crystal; space group; case; functional; remark; result
MgZrN2; R-3m, rhombohedral; lithium substituting for magnesium; ML-HSE; further charges may be stable; (0/−) defect level above the top of the valence band 0.00 eV
Zr5Ti7O24; Pc, monoclinic; -; ML-r²SCAN; -; predicted band gap 3.37 eV
RaBaWO5; C2/m, monoclinic; oxygen vacancy (V_O) diffusion, ion charge: -2, path: the easiest; ML-r2SCAN on a learned potential's paths; -; Em 0.62 eV
BaAuGa2Ge(103) surface; I4mm, tetragonal; -; ML-r²SCAN; -; E_ads(H) from r2SCAN -0.22 eV
Tc3AsTe4; P-42m, tetragonal; neutral vacancy on the technetium sublattice, Tc-rich regime; ML-r²SCAN; -; formation energy 1.05 eV
Os2Si3; P6_3/mmc, hexagonal; -; ML-r²SCAN; -; formation energy -0.27 eV per atom
Ba3ZnB5O10(PO4); Pmn21; -; ML-r²SCAN; -; CBM effective mass 0.60 m0
Ir(111) on NaTaO3(120) (orthorhombic perovskite structure); -; -; ML-r2SCAN+rVV10 with HSE06 band edges; -; n-type Schottky barrier height 0.86 eV